These calculated values have been blurred a little, so none is exact.

If you need the valence offset (film less substrate) for the cubic AgSbF$_{6}$(110)/tetragonal Ga$_{2}$AsP(112) [zincblende (110)] heterojunction, approximate r2SCAN+rVV10 with HSE06 band edges gives about -2.4 eV.
Question: For P4/nmm LaCuOSe(100) on P63/mmc BaAgP(11-20), what is the valence offset (film less substrate) in approximate r2SCAN+rVV10 with HSE06 band edges? Answer: -1.1 eV.
System: P42/mnm RuIn3(001) on Ia-3 Sc2O3(100); functional: approximate r2SCAN+rVV10 with HSE06 band edges; valence offset (film less substrate): about 3.78 eV.
Applied to Fm-3m CaO(100) on Pmc21 ScAlN2(010) [wurtzite (10-10)], approximate r2SCAN+rVV10 with HSE06 band edges gives the valence offset (film less substrate) as about -1.27 eV.
According to approximate r2SCAN+rVV10 with HSE06 band edges, the valence offset (film less substrate) for the tetragonal WO$_{3}$(001)/pyroxene-type BiGaO$_{3}$(001) heterojunction equals about -1.6 eV.
For reference, the approximate r2SCAN+rVV10 with HSE06 band edges valence offset (film less substrate) for the monoclinic HfSe$_{3}$(001)/hexagonal CrSi$_{2}$(10$\bar{1}$0) heterojunction is -1.06 eV.
Evaluating the valence offset (film less substrate) for the tetragonal TlInSe$_{2}$(100)/α-Mg$_{3}$Sb$_{2}$(10$\bar{1}$1) heterojunction with approximate r2SCAN+rVV10 with HSE06 band edges gives about -1.30 eV.
The short answer is that the approximate r2SCAN+rVV10 with HSE06 band edges valence offset (film less substrate) for F-43m AlP(110) on Fd-3m MgAl2O4(110) is 2.99 eV.
The entry for the cubic CdSe(110)/tetragonal ScVO$_{4}$(100) heterojunction records the approximate r2SCAN+rVV10 with HSE06 band edges valence offset (film less substrate) as 2.6 eV.
According to approximate r2SCAN+rVV10 with HSE06 band edges, the valence offset (film less substrate) for the orthorhombic Ta$_{3}$N$_{5}$(001)/orthorhombic K$_{2}$Se$_{3}$(100) heterojunction equals -0.3 eV.
Based on approximate r2SCAN+rVV10 with HSE06 band edges, the valence offset (film less substrate) for the trigonal BaSb$_{2}$O$_{6}$(10$\bar{1}$2)/orthorhombic Bi$_{2}$TeO$_{6}$(010) heterojunction is estimated at about -0.97 eV.
For the monoclinic Lu$_{2}$WO$_{6}$(001)/cubic PbSe(110) heterojunction, the valence offset (film less substrate) expected from approximate r2SCAN+rVV10 with HSE06 band edges is about -3.32 eV.
This section concerns the orthorhombic ScAlN$_{2}$(110) [wurtzite (10-10)]/cubic GaP(110) heterojunction, whose valence offset (film less substrate) in approximate r2SCAN+rVV10 with HSE06 band edges is -1.57 eV.
As for the monoclinic Gd$_{3}$BiO$_{3}$(20$\bar{1}$)/fluorite CaF$_{2}$(111) heterojunction (remark: 4f levels left out), the valence offset (film less substrate) with approximate r2SCAN+rVV10 with HSE06 band edges comes out at about 7.70 eV.
What does approximate r2SCAN+rVV10 with HSE06 band edges give for the valence offset (film less substrate) of I-42d ZnSnAs2(110) on P-421m BaS3(001)? 1.52 eV.
Going by approximate r2SCAN+rVV10 with HSE06 band edges, the valence offset (film less substrate) for the orthorhombic Sb$_{2}$S$_{3}$(100)/monoclinic V$_{2}$Se$_{9}$(110) heterojunction should be -0.86 eV.
Turning to the olivine-type Ca$_{2}$GeO$_{4}$(100)/tetragonal Bi$_{2}$O$_{2}$Se(112) heterojunction, the approximate r2SCAN+rVV10 with HSE06 band edges valence offset (film less substrate) amounts to about -2.1 eV.
